Surrogate-model predictions

With ML-estimated r2SCAN+rVV10, we obtain for a film of Mo(110) [Im-3m] on Nb3Ge(100) [Pm-3n] a work of separation of 4.44 J/m².